Approximate values from a learned model for real and hypothetical materials (not first-principles results):

Calculations on the (112) surface of Co2HfGe (Cmcm) with ML-PBEsol yield a work function of 4.4 eV.
With ML-r²SCAN, we obtain for Al3Hf on an amorphous HfO2 substrate, interfacial oxygen 4.5 nm⁻² (remark: a learned potential made the glass) a unrelaxed work of separation of 3.1 J/m².